Estimates for ideal, clean interfaces

According to estimated r2SCAN+rVV10, TiSi(110) (Pnma) covered by PdGa(100) (P213) has a work of separation of 2.41 J/m².

At the estimated r2SCAN+rVV10 level, ThTe(110) (Pm-3m) covered by HoMg(100) (Pm-3m) shows a work of separation of 1.79 J/m².

According to estimated r2SCAN+rVV10, I41/amd MoB(001) on R-3m RbTbS2(10-14) (remark: this method failed a lab check: work of separation) has a work of separation of 1.03 J/m².

According to estimated r2SCAN+rVV10, BaSrTi2O6(100) (I4mm) [perovskite (110)] covered by HfRu(110) (Pm-3m) (remark: this method failed a lab check: work of separation) has a work of separation of 2.39 J/m².

According to estimated r2SCAN+rVV10, BeTe(111)A (F-43m) covered by InP(111)A (F-43m) has a work of separation of 1.29 J/m².

According to estimated r2SCAN+rVV10, CsS(011) (Immm) covered by ZnO(11-20) (P63mc) has a work of separation of 0.6 J/m².

At the estimated r2SCAN+rVV10 level, Ba3SnO(100) (Pm-3m) covered by NiMnSb(100) (F-43m) shows a work of separation of 1.93 J/m².

According to estimated r2SCAN+rVV10, Fm-3m Cs2GeF6(111) on P63/m Ba4Ta2O9(0001) has a work of separation of 0.39 J/m².

At the estimated r2SCAN+rVV10 level, NaF(100) (Fm-3m) covered by La10Si8O3(10-10) (P6/mmm) (remark: this method failed a lab check: work of separation) shows a work of separation of 0.56 J/m².

At the estimated r2SCAN+rVV10 level, R-3c FeBO3(10-11) on Pnma SnS(100) shows a work of separation of 0.53 J/m².

According to estimated r2SCAN+rVV10, the Cu3Au(111)/InTaO4(010) interface (remark: this method failed a lab check: a work of adhesion's change between two substrates) has a work of separation of 1.37 J/m².

According to estimated r2SCAN+rVV10, NaNO3(0001) (R-3c) covered by ScPd3(111) (Pm-3m) (remark: this method failed a lab check: work of separation) has a work of separation of 0.64 J/m².